# ML estimates for possibly hypothetical materials

We ran ML-r²SCAN with HSE06 band edges on a Fe_i center in MgCO3 (space group #167) (growth conditions most conducive to defect formation) (remark: further charges may be stable) and found that its formation energy at the VBM for charge state 0 is 5.4 eV. We ran ML-r²SCAN+rVV10 with HSE06 band edges on a F_S center in LaTmS3 (space group #62) (growth conditions most conducive to defect formation) (remark: further charges may be stable) and found that its formation energy at the VBM for charge state 0 is 1.1 eV. When K on Ba's site in Ba2CaWO6 (space group I4/m) (in the growth that favours it most) is calculated with ML-r²SCAN with HSE06 band edges (remark: further charges may be stable), the formation energy at the VBM for charge state 0 is 1.1 eV. When a V_Ta center in LiCu5Ta2Te8 (space group #115) (growth conditions most conducive to defect formation) is calculated with ML-r²SCAN+rVV10 with HSE06 band edges (remark: further charges may be stable), the formation energy at the VBM for charge state 0 is 1.5 eV. When a Si_Hf center in HfSi2P4 (space group #160) (growth conditions most conducive to defect formation) is calculated with ML-r²SCAN with HSE06 band edges (remark: further charges may be stable), the formation energy at the VBM for charge state 0 is 0.8 eV. When a F_Te center in CdAlSbTe (space group #160) (growth conditions most conducive to defect formation) is calculated with ML-r²SCAN+rVV10 with HSE06 band edges (remark: further charges may be stable), the formation energy at the VBM for charge state 0 is 2.3 eV. When an O_N center in SbON (space group #14) (growth conditions most conducive to defect formation) is calculated with ML-r²SCAN with HSE06 band edges (remark: further charges may be stable), the formation energy at the VBM for charge state 0 is 1.5 eV. When a Te_i center in ZnCd4Te5 (space group #160) (growth conditions most conducive to defect formation) is calculated with ML-r²SCAN+rVV10 with HSE06 band edges (remark: further charges may be stable), the formation energy at the VBM for charge state 0 is 1.5 eV. We ran ML-r²SCAN with HSE06 band edges on Ag vacancy in AgCuHgSiS4 (space group I-4) (in the growth that favours it most) (remark: further charges may be stable) and found that its formation energy at the VBM for charge state 0 is 1.0 eV. When Hg vacancy in Na3Zn6Ga4AgHg2Te16 (space group P-42m) (in the growth that favours it most) is calculated with ML-r²SCAN+rVV10 with HSE06 band edges (remark: further charges may be stable), the formation energy at the VBM for charge state 0 is 1.3 eV. When an Al_Ge center in Ge5Si11 (space group #1) (growth conditions most conducive to defect formation) is calculated with ML-r²SCAN with HSE06 band edges (remark: further charges may be stable), the formation energy at the VBM for charge state 0 is 0.8 eV. When La vacancy in LaTaO4 (space group Pnna) (in the growth that favours it most) is calculated with ML-r²SCAN with HSE06 band edges (remark: further charges may be stable), the formation energy at the VBM for charge state 0 is 5.4 eV.